ML estimates for materials that may not exist

[ML-r²SCAN] orthorhombic Ba₇ZrB₆O₁₈ (space group Fddd): F_vib including zero-point energy at 100 K = 80.2 meV atom⁻¹
[ML-r²SCAN] melt-quenched amorphous P-B-Fe-Mo (29 at.% B, 25 at.% Fe and 11 at.% Mo, balance P) (remark: a learned potential made the glass): average bond length = 2.332 Å
[ML-r²SCAN] trigonal CuHfAs₂O₆ (space group P3̄): separation of the two highest valence bands in the VBM spin channel = 0.092 eV
[ML-r2SCAN+rVV10, against HSE06's band edges] orthorhombic GeSi₂C₃ (space group Cmc2₁), interstitial Cl atom (Clᵢ): trap depth of the deepest defect level, relative to the nearest band edge = 1.10 eV
[ML-r2SCAN+rVV10 with HSE06 band edges] tetragonal ZrH₂ (112)/cubic SrCl₂ (110) interface (remark: this method failed a lab check): p-type barrier height = 5.19 eV
[ML-r2SCAN+rVV10] cubic K₂Se (110)/γ′-Cu₃Al (001) stack: minimum distance across the interface d_min = 2.42 Å
[ML-r2SCAN+rVV10] tetragonal CoLa₂Sb₄ (space group P4̄m2): largest local moment = 1.52 μB
[ML-r2SCAN+rVV10 shifted to the HSE06 gap] orthorhombic Si₃H₅Cl₃O₈ (space group Cmc2₁): birefringence at a wavelength of 589 nm = 0.052
[ML-r²SCAN] triclinic Fe₂ZnTe₂S₂ (space group P1): maximum piezoelectric coupling k² for the thickness mode = 0.73 %
[ML-r²SCAN] YInGa3 (space group I4mm): interband ε2 at 0.75 eV = 53
[ML-r2SCANh] monoclinic Cu₁₁MnSiO₁₆W₃ (space group C2/c): magnetization M = 0.007 μ_B/atom
[ML-r2SCAN+rVV10] Pbam PbZrO3(001) on Pm-3m KZnF3(100): interface dipole (ID) = -0.70 eV
[ML-r²SCAN] tetragonal Ga₂Ag₂LaB (space group P4/mmm): V/N = 18.5 Å3/atom
[ML-r²SCAN] hexagonal Ti₃CuZr₃Si₂ (space group P6̄2m): Pugh ratio (K/G) = 1.83
[ML-r2SCAN+rVV10] P-43m Cu3NbSe4(110) on Fm-3m MgO(100): interface dipole (ID) = 0.86 eV
[ML-r2SCAN, of the electrons alone, at long wavelengths] orthorhombic CuKGeS₃ (space group P222₁): optical birefringence = 0.378